Estimates from a network trained on simulations for known or invented materials (not calculations)

| crystal | symmetry | case | method | remark | result |
|---|---|---|---|---|---|
| NbPtTe5 | Cmcm | Pt_i diffusion, path: the easiest | ML-r²SCAN on a learned potential's paths | - | migration barrier 0.85 eV |
| V2Fe3Ir2Pt | P-3m1 | - | ML-r2SCAN | - | bulk modulus 218 GPa |
| Sr2Mg2AgBi2Sb | I4/mmm | - | ML-r²SCAN+rVV10 | - | predicted band gap 0.29 eV |
| PbHf0.25Sn0.75O3/NaSbO3 heterostructure, strained to NdScO3 (001) | - | - | an ML model of a dielectric-dependent hybrid + spin-orbit coupling | this method failed a lab check | electron barrier from the first layer into the second -1.79 eV |